Estimated by a model fitted to DFT

With ML-predicted HSE06, we obtain for a complex of a single Al atom replacing Hf and Fe substituting for Zr at nearest-neighbour separation in HfZrO4 (Pc) (an ordered alloy) (remark: shallow levels aren't counted) a transition level above valence band (-1/-2) of 1.46 eV. Calculations on Si at a site normally held by C and Sr substituting for Si on neighbouring sites in 4H-SiC (P63mc) with ML-HSE06 yield a stabilization energy of the pair in Si_C(0) + Sr_Si(0) → Si_C–Sr_Si(0) of 1.11 eV.